Approximate values from a learned model for real and hypothetical materials (not simulated directly):

ML-r2SCAN run on MnSi/O-terminated diamond(111) contact finished: interface energy = -3.46 J/m²
ML-r2SCAN run on Ta/AlGaAs2(110) contact finished: interface energy = 0.56 J/m²
ML-r2SCAN run on YSb/Ga2AsP(001) contact finished: interface energy = 0.36 J/m²
ML-r2SCAN run on TaB/Si(100) contact, with segregated Ir finished: interface energy = 1.46 J/m²